Machine-learning estimates, not calculations

zinc-blende InP (space group F-43m), Al on In's site next to O on P's site by estimated hybrid DFT (HSE06) → Eb for neutral defects (positive means attraction) 0.2 eV
HfSiO4 (space group I41/amd), magnesium–tungsten defect pair (MgHf–WHf) by estimated hybrid DFT (HSE06) → Eb for neutral defects (positive means attraction) 5.95 eV
monoclinic HfO2, tin–hydrogen defect pair (Sn(Hf)–H(i)) by estimated hybrid DFT (HSE06) → Eb for Sn(Hf)^× + H(i)′ -> (Sn(Hf)-H(i))′ (positive means attraction) 0.41 eV
wurtzite GaN (space group P63mc), Hf on Ga's site next to Li on Ga's site by surrogate hybrid DFT (HSE06) → Eb for Hf(Ga)^• + Li(Ga)′′ -> (Hf(Ga)-Li(Ga))′ (positive means attraction) 1.19 eV
cubic Sc2O3, gallium–zirconium defect pair (GaSc–ZrSc) by ML-estimated hybrid DFT (HSE06) → Eb for neutral defects (positive means attraction) 0.23 eV
4H-SiC (space group P63mc), N on C's site next to interstitial Mn by ML-hybrid DFT (HSE06) → Eb for N(C)^• + Mn(i)^× -> (N(C)-Mn(i))^• (positive means attraction) 0.31 eV
baddeleyite (ZrO2), niobium–tin defect pair (NbZr–SnZr) by ML-estimated hybrid DFT (HSE06) → Eb for Nb(Zr)^× + Sn(Zr)′ -> (Nb(Zr)-Sn(Zr))′ (positive means attraction) 0.3 eV
cubic Y2O3 (space group Ia-3), nitrogen–sodium defect pair (N(i)–Na(i)) by ML-hybrid DFT (HSE06) → Eb for N(i)′′′ + Na(i)^• -> (N(i)-Na(i))′′ (positive means attraction) 1.3 eV
α-quartz SiO2 (space group P3221), barium–selenium defect pair (BaSi–SeO) by ML-predicted hybrid DFT (HSE06) → Eb for Ba(Si)′ + Se(O)^× -> (Ba(Si)-Se(O))′ (positive means attraction) 2.52 eV
Si2N2O (space group Cmc21), selenium–selenium defect pair (SeN–SeN) by estimated hybrid DFT (HSE06) → Eb for neutral defects (positive means attraction) 1.89 eV
beta-Ga2O3, lithium–gallium defect pair (Li(Ga)–Ga(i)) by estimated hybrid DFT (HSE06) → Eb for EF at midgap (positive means attraction) 4.16 eV
2H-MoS2 (space group P63/mmc), sodium–strontium defect pair (NaMo–SrMo) by ML-hybrid DFT (HSE06) → Eb for Na(Mo)′ + Sr(Mo)′ -> (Na(Mo)-Sr(Mo))′′ (positive means attraction) 1.26 eV